Estimates for ideal, clean interfaces

Q: What does ML-r²SCAN+rVV10 give for P63/mmc Co(0001) on Fm-3m InTe(111)?
A: The work of interfacial separation is 1.7 J/m^2.

Task: estimate the ML-r²SCAN+rVV10 result for the rhombohedral ZnPtF6(01-12)/4H SiC(11-20) interface.
Answer: work of interfacial separation 2.4 J/m^2

Q: What does ML-r²SCAN+rVV10 give for the B2 PrMg(110)/hexagonal Zr(10-10) interface?
A: The work of interfacial separation is 2.3 J/m^2.

Q: What does ML-r²SCAN+rVV10 give for the tetragonal MoO2(001)/tetragonal TiAl3(001) interface?
A: The work of interfacial separation is 2.9 J/m^2.

Task: estimate the ML-r²SCAN+rVV10 result for the SrHfO3(001)/Cu(001) interface (remark: this method failed a lab check: a work of adhesion's change between two substrates).
Answer: work of separation (WoS) 1.2 J/m^2

Task: estimate the ML-r²SCAN+rVV10 result for the cubic RuAl(100)/monoclinic Ir4Si5(001) interface.
Answer: work of interfacial separation 6.3 J/m^2

Q: What does ML-r²SCAN+rVV10 give for the cubic PtAl(110)/C40 TaGe2(10-10) interface?
A: The work of interfacial separation is 3.5 J/m^2.

Q: What does ML-r²SCAN+rVV10 give for P4/mbm Mo3B2(201) on Im-3m Na(110)?
A: The work of interfacial separation is 1.6 J/m^2.

Q: What does ML-r²SCAN+rVV10 give for the rhombohedral Bi(0001)/tetragonal Sn(110) interface?
A: The work of interfacial separation is 0.6 J/m^2.

Q: What does ML-r²SCAN+rVV10 give for the D03 LaMg3(110)/cubic VH2(110) interface?
A: The work of interfacial separation is 2.3 J/m^2.

Q: What does ML-r²SCAN+rVV10 give for the WC-type MoP(10-10)/bcc Cs(100) interface?
A: The work of interfacial separation is 1.1 J/m^2.

Task: estimate the ML-r²SCAN+rVV10 result for the CsCl-type NdHg(111)/rhombohedral InSe(0001) interface (remark: this method failed a lab check: work of separation).
Answer: work of interfacial separation 1.4 J/m^2

Q: What does ML-r²SCAN+rVV10 give for the cubic TmMg(110)/trigonal Rb2PtC2(10-10) interface (remark: this method failed a lab check: work of separation)?
A: The work of interfacial separation is 0.6 J/m^2.

Q: What does ML-r²SCAN+rVV10 give for the α-Al(100)/tetragonal SnO2(100) interface (remark: this method failed a lab check: work of separation)?
A: The work of interfacial separation is 2.7 J/m^2.

Q: What does ML-r²SCAN+rVV10 give for Fd-3m La2Hf2O7(110) on Fd-3m Gd2Sn2O7(110)?
A: The work of interfacial separation is 2.4 J/m^2.

Q: What does ML-r²SCAN+rVV10 give for the cubic LaZn(110)/tetragonal TaMoN(001) interface?
A: The work of interfacial separation is 1.9 J/m^2.

Q: What does ML-r²SCAN+rVV10 give for the monoclinic NbTe2(10-1)/orthorhombic Si2N2O(100) interface (remark: this method failed a lab check: work of separation)?
A: The work of interfacial separation is 1 J/m^2.

Q: What does ML-r²SCAN+rVV10 give for the L12 VIr3(100)/tetragonal Ba3In2O6(001) interface (remark: this method failed a lab check: work of separation)?
A: The work of interfacial separation is 1.8 J/m^2.

Q: What does ML-r²SCAN+rVV10 give for the chalcopyrite AgInTe2(001)/cubic KZnF3(100) interface?
A: The work of interfacial separation is 0.3 J/m^2.

Task: estimate the ML-r²SCAN+rVV10 result for Pm-3m TiRu(100) on F-43m InSb(100) (remark: this method failed a lab check: work of separation).
Answer: work of interfacial separation 3.2 J/m^2

Task: estimate the ML-r²SCAN+rVV10 result for the tetragonal Ti5Se4(110)/orthorhombic Ba2ZnAs2(010) interface (remark: this method failed a lab check: work of separation).
Answer: work of interfacial separation 0.7 J/m^2

Task: estimate the ML-r²SCAN+rVV10 result for P-3m1 Ag2F(10-10) on P63/mmc Pt2Si3(0001).
Answer: work of interfacial separation 2.1 J/m^2

Q: What does ML-r²SCAN+rVV10 give for Pca21 ZrO2(100) on I-42m NiSi3P4(100)?
A: The work of interfacial separation is 1.1 J/m^2.

Q: What does ML-r²SCAN+rVV10 give for the fluorite-type DyH2(111)/hexagonal SrPd5(0001) interface?
A: The work of interfacial separation is 3 J/m^2.

Q: What does ML-r²SCAN+rVV10 give for the orthorhombic Ag3Sn(021)/orthorhombic PtGe(011) interface?
A: The work of interfacial separation is 1.6 J/m^2.

Q: What does ML-r²SCAN+rVV10 give for Fm-3m PtIn2(111) on P6/mmm SrAg5(10-10)?
A: The work of interfacial separation is 1.6 J/m^2.

Task: estimate the ML-r²SCAN+rVV10 result for the hexagonal Re(0001)/α-Ta(110) interface.
Answer: work of interfacial separation 5.6 J/m^2

Task: estimate the ML-r²SCAN+rVV10 result for R-3m MgCN2(01-12) on P2/c GdTaO4(001).
Answer: work of interfacial separation 1 J/m^2

Q: What does ML-r²SCAN+rVV10 give for Pm-3m HoRh(110) on Pm-3m ZrIr3(111)?
A: The work of interfacial separation is 3.8 J/m^2.

Task: estimate the ML-r²SCAN+rVV10 result for I4/mmm TiAl3(112) on Pm-3m BaZrO3(100) (remark: this method failed a lab check: work of separation).
Answer: work of interfacial separation 1.1 J/m^2

Task: estimate the ML-r²SCAN+rVV10 result for the hexagonal NbN(10-11)/cubic YMg(100) interface.
Answer: work of interfacial separation 3.2 J/m^2

Q: What does ML-r²SCAN+rVV10 give for the hcp Os(10-11)/rhombohedral Y6WO12(10-11) interface (remark: this method failed a lab check: work of separation)?
A: The work of interfacial separation is 2.4 J/m^2.